Estimated by a model fitted to DFT

formula, space group, case, functional, migration barrier [eV]
polar orthorhombic HfO2, -, "diffusion of interstitial Ba, q = +2", ML-DFT-HSE06, 2.13
SiGe, F-43m, "Mg migration by the interstitial mechanism, ordered zinc-blende, charge 0", surrogate DFT-r2SCAN, 1.29